Surrogate-model predictions

crystal, case, method, remark, transition level below conduction band (+2/+1) [eV]
bixbyite Sc2O3, 1NN complex of Ag substituting for Sc with In occupying one Sc site, surrogate HSE06, shallow levels aren't counted, 5.56